Te0.85S0.07In0.06Sb0.02 glass was studied in ML-r²SCAN+rVV10 (remark: a learned potential made the glass), where its mass density (ρ) equals 5.64 g/cm3.
Within ML-r²SCAN+rVV10, silicon calcium oxynitride glass (Si0.81Ca0.19O0.759N0.701) (remark: a learned potential made the glass) is found to have a mass density (ρ) of 2.79 g/cm3.
Within ML-r²SCAN+rVV10, Ge0.63Al0.37Ox glass (remark: a learned potential made the glass) is found to have a mass density (ρ) of 3.73 g/cm3.
Se0.41Zr0.3In0.22Te0.07 glass was studied in ML-r²SCAN+rVV10 (remark: a learned potential made the glass), where its mass density (ρ) equals 5.81 g/cm3.
Within ML-r²SCAN+rVV10, amorphous Se42Al32Bi16Ge10 oxide (remark: a learned potential made the glass) is found to have a mass density (ρ) of 4.61 g/cm3.
Within ML-r²SCAN+rVV10, B0.6Al0.33Zr0.07Ox glass (remark: a learned potential made the glass) is found to have a mass density (ρ) of 2.57 g/cm3.
Te0.58Ti0.34La0.08Ox glass was studied in ML-r²SCAN+rVV10 (remark: a learned potential made the glass), where its mass density (ρ) equals 5.10 g/cm3.
amorphous Sb21Te79 was studied in ML-r²SCAN+rVV10 (remark: a learned potential made the glass), where its mass density (ρ) equals 5.87 g/cm3.
Within ML-r²SCAN+rVV10, S0.53Zn0.39Se0.08 glass (remark: a learned potential made the glass) is found to have a mass density (ρ) of 3.64 g/cm3.
Te0.79Ta0.17Ti0.04 glass was studied in ML-r²SCAN+rVV10 (remark: a learned potential made the glass), where its mass density (ρ) equals 6.26 g/cm3.
Within ML-r²SCAN, amorphous Fe79P17Si4 (remark: a learned potential made the glass) is found to have a mass density (ρ) of 7.09 g/cm3.
Within ML-r²SCAN, Fe0.76Zr0.15Ti0.09 glass (remark: a learned potential made the glass) is found to have a mass density (ρ) of 7.21 g/cm3.
In0.56Zn0.2Mg0.2Si0.04Ox glass was studied in ML-r²SCAN+rVV10 (remark: a learned potential made the glass), where its mass density (ρ) equals 5.89 g/cm3.
Si0.75Zr0.22B0.03Ox glass was studied in ML-r²SCAN+rVV10 (remark: a learned potential made the glass), where its mass density (ρ) equals 2.79 g/cm3.
Within ML-r²SCAN+rVV10, amorphous Si77Al21B2 oxynitride with 58% N (remark: a learned potential made the glass) is found to have a mass density (ρ) of 2.87 g/cm3.
Se0.35Ga0.33S0.22Te0.1 glass was studied in ML-r²SCAN+rVV10 (remark: a learned potential made the glass), where its mass density (ρ) equals 4.37 g/cm3.